Machine-learning estimates, not calculations

surrogate r2SCAN+rVV10 run on hexagonal BeO (11-20) with an orthorhombic Nb2B3 (010) overlayer (remark: this method failed a lab check: work of separation) finished: work of separation = 1.91 J/m²
surrogate r2SCAN+rVV10 run on trigonal SnSe2 (0001) with a cubic GaAs (111)B overlayer finished: work of separation = 0.44 J/m²
surrogate r2SCAN+rVV10 run on trigonal Ag2BaS2 (0001) with a cubic ThN (100) overlayer (remark: this method failed a lab check: work of separation) finished: work of separation = 1.58 J/m²
surrogate r2SCAN+rVV10 run on Pm-3m AuZn(100) on P63mc BeO(10-10) (remark: this method failed a lab check: work of separation) finished: work of separation = 0.8 J/m²
surrogate r2SCAN+rVV10 run on tetragonal Cu2ZnSiTe4 (001) with a cubic CsF (100) overlayer finished: work of separation = 0.4 J/m²
surrogate r2SCAN+rVV10 run on cubic CoGa (110) with a rhombohedral PdCoO2 (01-12) overlayer finished: work of separation = 2.29 J/m²
surrogate r2SCAN+rVV10 run on cubic BaS (100) with a L12 Ni3Si (100) overlayer (remark: this method failed a lab check: work of separation) finished: work of separation = 1.54 J/m²
surrogate r2SCAN+rVV10 run on rocksaline MgMoN2 (10-12) with a hexagonal Hf2S (0001) overlayer (remark: this method failed a lab check: work of separation) finished: work of separation = 4.31 J/m²
surrogate r2SCAN+rVV10 run on cubic BAs (100) with an orthorhombic SrCaGe (100) overlayer finished: work of separation = 1.51 J/m²
surrogate r2SCAN+rVV10 run on hexagonal LaCu2 (10-11) with a tetragonal FePt (101) overlayer finished: work of separation = 3.04 J/m²
surrogate r2SCAN+rVV10 run on tetragonal Zr3Te (110) with a hexagonal CrSb (10-10) overlayer finished: work of separation = 3.01 J/m²
surrogate r2SCAN+rVV10 run on tetragonal K2MgH4 (001) with a cubic ZrN (100) overlayer (remark: this method failed a lab check: work of separation) finished: work of separation = 0.56 J/m²
surrogate r2SCAN+rVV10 run on hexagonal Nb2GaC (0001) with a tetragonal InBi (001) overlayer finished: work of separation = 2.42 J/m²
surrogate r2SCAN+rVV10 run on cubic HoTl (111) with a Heusler Co2MnSn (111) overlayer finished: work of separation = 3.44 J/m²
surrogate r2SCAN+rVV10 run on orthorhombic Te2SO7 (010) with a trigonal CaCd2Sb2 (10-11) overlayer finished: work of separation = 0.36 J/m²
surrogate r2SCAN+rVV10 run on rock-salt TbAs (100) with an orthorhombic Zr3AlN (001) overlayer finished: work of separation = 2.05 J/m²
surrogate r2SCAN+rVV10 run on cubic NaCl (100) with an orthorhombic Ir2Si (100) overlayer (remark: this method failed a lab check: work of separation) finished: work of separation = 0.73 J/m²
surrogate r2SCAN+rVV10 run on P6/mmm NbB2(0001) on I41/a CaZnF4(101) (remark: this method failed a lab check: work of separation) finished: work of separation = 2.01 J/m²
surrogate r2SCAN+rVV10 run on rhombohedral Bi (0001) with a fcc Ni (111) overlayer finished: work of separation = 1.37 J/m²
surrogate r2SCAN+rVV10 run on monoclinic As2Te3 (100) with a hexagonal Ta4AlC3 (0001) overlayer (remark: this method failed a lab check: work of separation) finished: work of separation = 2.82 J/m²
surrogate r2SCAN+rVV10 run on trigonal MgI2 (0001) with a monoclinic TaSe3 (10-1) overlayer (remark: this method failed a lab check: work of separation) finished: work of separation = 0.18 J/m²
surrogate r2SCAN+rVV10 run on matlockite-type PbBrF (001) with a cubic GaN (100) overlayer finished: work of separation = 0.31 J/m²
surrogate r2SCAN+rVV10 run on Cr(110) on PtSi(111) (MnP structure) (remark: this method has passed no lab check, and failed one on pairs that react) finished: work of separation = 3.43 J/m²
surrogate r2SCAN+rVV10 run on tetragonal CuGaS2 (110) with a γ-Sr2GeSe4 (010) overlayer finished: work of separation = 0.7 J/m²